Machine-learning estimates, not calculations

We ran ML-DFT-HSE06 on a pair made of a substitutional Hf impurity at the In site and a substitutional Sr impurity at the In site in cubic In₂O₃ and found that its binding energy (positive if they attract) (Hf_In(+1) + Sr_In(0) → Hf_In–Sr_In(+1)) is 0.27 eV.

We ran ML-predicted DFT-HSE06 on La on Ga's site next to a vacancy of O in beta-Ga2O3 (C2/m) and found that its binding energy (positive if they attract) (between neutral defects) is 0.28 eV.

When P interstitial migration in gallium antimonide (GaSb) (F4̄3m) (zinc-blende, charge state +1) is calculated with ML-predicted DFT-r2SCAN, the migration barrier is 0.53 eV.

We ran estimated DFT-r2SCAN on vacancy-mediated Se diffusion on the N sublattice in BN (F4̄3m) (zinc-blende, charge state +2) and found that its migration barrier is 6.32 eV.

When a pair made of a substitutional Cd impurity at the Ga site and a substitutional Zr impurity at the Ga site in α-GaN is calculated with ML-predicted DFT-HSE06, the binding energy (positive if they attract) (Cd_Ga(0) + Zr_Ga(+1) → Cd_Ga–Zr_Ga(+1)) is 0.17 eV.

We ran ML-predicted DFT-HSE06 on a pair made of a substitutional Ge impurity at the Zr site and a substitutional Zn impurity at the Zr site in m-ZrO₂ and found that its binding energy (positive if they attract) (Ge_Zr(0) + Zn_Zr(0) → Ge_Zr–Zn_Zr(0)) is 0.66 eV.

We ran ML-DFT-r2SCAN on vacancy-mediated Fe diffusion on the Al sublattice in aluminum nitride (AlN) (P6₃mc) (wurtzite, charge state -4) and found that its migration barrier is 2.29 eV.

We ran ML-estimated DFT-HSE06 on a pair made of a substitutional Na impurity at the Hf site and the Hf vacancy in hafnium zirconium oxide (HfZrO₄) (Pc) (atomically ordered alloy) and found that its binding energy (positive if they attract) (Fermi level at mid-gap) is -1.3 eV.